These notes report only estimates from a machine-learned model of what the named methods would give, not calculations or measurements. Some random noise has been added.

The predicted pairing energy (neutral defects, energy cost of separating the pair) for substitutional Fe adjacent to substitutional Nb in Ge (germanium), using surrogate hybrid DFT (HSE06), is 1.9 eV.
Entry for a phosphorus–antimony defect pair (P_S–Sb_S) in tungstenite (tungsten(IV) sulfide) (P63/mmc): surrogate hybrid DFT (HSE06) complex binding energy for neutral pair from neutral constituents (positive if bound) = 0.4 eV.
For In on the Si sublattice at the Rh2Ge/Si(001) interface (remark: an idealized interface), the bulk-to-interface segregation energy expected from surrogate DFT (r2SCAN) is -1.87 eV.
For the interface segregation energy (referenced to the dopant inside the semiconductor, negative if the best interface site attracts it) for a single Al interstitial at an interface site in the CoSi2/SiGe(001) stack (remark: an idealized interface), the surrogate DFT (r2SCAN) value is -2.8 eV.
